Machine-learning estimates, not calculations

Rh(111) on a Fe2P-structured Pd₂Si(0001) substrate
functional: ML-predicted r2SCAN+rVV10
remark: this method has passed no lab check, and failed one on pairs that react
work of separation (WoS): 3.58 J m-2

TiN(001) on an orthorhombic perovskite-structured YAlO₃(100) substrate
functional: ML-predicted r2SCAN+rVV10
remark: this method failed a lab check: a work of adhesion's change between two substrates
work of separation (WoS): 1.4 J m-2